Estimates for ideal, clean interfaces

crystal & functional & work of separation [J/m²] \\
\hline
Pnma Pt2Ge3(100) on Cmce CoGe2(110) & estimated r²SCAN+rVV10 & 2.71 \\
Zr$_3$AlN(021) with a thorium monoselenide (100) overlayer & estimated r²SCAN+rVV10 & 1.92 \\
I4/mmm In(001) on P63/mmc Pm(0001) & estimated r²SCAN+rVV10 & 2.1 \\
P-3m1 Sb2Te(0001) on P63/mmc Ti2AlN(0001) & estimated r²SCAN+rVV10 & 2.56 \\